Estimated by a model fitted to DFT

{"formula": "SrCaSi(100) (Pnma)/Ga2O3(10-11) (R-3c) interface", "xc": "ML-r²SCAN+rVV10", "separation work [J m-2]": 2.4}
{"formula": "VIr3(100) (Pm-3m)/ScNi2(100) (Fd-3m) interface", "xc": "ML-r²SCAN+rVV10", "separation work [J m-2]": 4.7}
{"formula": "LiB3O5(100) (Pna2_1)/GdAlO3(100) (Pnma) interface", "xc": "ML-r²SCAN+rVV10", "separation work [J m-2]": 2.2}
{"formula": "CaTe(100) (Fm-3m)/HfSiO4(110) (I4_1/amd) interface", "xc": "ML-r²SCAN+rVV10", "separation work [J m-2]": 0.5}
{"formula": "Ir3Si(101) (I4/mcm)/NdGaO3(110) (Pnma) interface", "xc": "ML-r²SCAN+rVV10", "remark": "this method failed a lab check: work of separation", "separation work [J m-2]": 1.9}
{"formula": "ZrTe3(001) (P2_1/m)/PbZrO3(001) (Pbam) interface", "xc": "ML-r²SCAN+rVV10", "remark": "this method failed a lab check: work of separation", "separation work [J m-2]": 0.5}
{"formula": "As2Te3(201) (C2/m)/FeSi(100) (P2_13) interface", "xc": "ML-r²SCAN+rVV10", "separation work [J m-2]": 1.7}
{"formula": "Cmcm HfGe2(010) on Pnma Sb2S3(100)", "xc": "ML-r²SCAN+rVV10", "remark": "this method failed a lab check: work of separation", "separation work [J m-2]": 1.3}
{"formula": "Ca3BiN(110) (Pm-3m)/AlP(110) (F-43m) interface", "xc": "ML-r²SCAN+rVV10", "separation work [J m-2]": 0.9}
{"formula": "I4/mmm Gd2BiO2(101) on Fm-3m Fe3Si(111)", "xc": "ML-r²SCAN+rVV10", "separation work [J m-2]": 2.5}
{"formula": "InGaO3(11-20) (P6_3/mmc)/SnSe(010) (Cmcm) interface", "xc": "ML-r²SCAN+rVV10", "separation work [J m-2]": 1}
{"formula": "Ti8Se3(001) (C2/m)/PrMg(110) (Pm-3m) interface", "xc": "ML-r²SCAN+rVV10", "separation work [J m-2]": 2.1}
{"formula": "interface between Au(001) and Mo2C(101) (ζ-Fe2N type)", "xc": "ML-r²SCAN+rVV10", "remark": "this method has passed no lab check, and failed one on pairs that react", "ideal work of separation (W_sep) [J m-2]": 3}
{"formula": "GaN(0001)B (P6_3mc)/ZrO2(111) (Fm-3m) interface", "xc": "ML-r²SCAN+rVV10", "separation work [J m-2]": 2}
{"formula": "MoGe2(001) (Pnma)/Sc2C(01-11) (P-3m1) interface", "xc": "ML-r²SCAN+rVV10", "separation work [J m-2]": 3.8}
{"formula": "interface between TiAl(101) and Mo5Si3(101) (W5Si3 type)", "xc": "ML-r²SCAN+rVV10", "remark": "this method has passed no lab check, and failed one on pairs that react", "ideal work of separation (W_sep) [J m-2]": 4}